Ba3AlSb3 in No. 165 was studied in ML-r2SCAN+rVV10, where its transverse sound speed equals 1.82 km/s.
Sc4HfCo5 in No. 123 was studied in ML-DFT-r2SCAN, where its transverse sound speed equals 3.19 km/s.
Rh2Sn5 in No. 194 was studied in ML-DFT-r2SCAN, where its transverse sound speed equals 2.10 km/s.
Within ML-DFT-r2SCAN, MgPdP in No. 62 is found to have a transverse sound speed of 2.57 km/s.